A fitted model's guesses (not simulated directly).

Compound & Space group & Functional & max. plasma freq. [eV] \\
\hline
PdGaSn$_3$ & C2/m & ML-r2SCAN & 5.15 \\
Y$_3$RhSe & P2$_1$/m & ML-r²SCAN+rVV10 & 2.51 \\
NiRuZr$_2$ & P4/mmm & ML-r2SCAN & 4.49 \\
Pd9Al2Sb & P4/mmm & ML-r2SCAN & 3.48 \\
TiCu$_4$As$_2$P$_2$ & P2/m & ML-r²SCAN+rVV10 & 4.41 \\
MgGe14Ga & Amm2 & ML-r2SCAN & 2.98 \\
Ba2Sr4Nb3F2 & I4/mmm & ML-r²SCAN+rVV10 & 2.44 \\
Ta$_2$Fe$_3$Ga & R$\bar{3}$m & ML-r2SCAN & 2.78 \\